Rough figures, taken from calculations and perturbed at random

{"formula": "α-quartz SiO2", "case": "Ga_Si-Ge_Si complex", "xc": "approximate HSE06", "E(0/-1) − E_VBM [eV]": 1.08}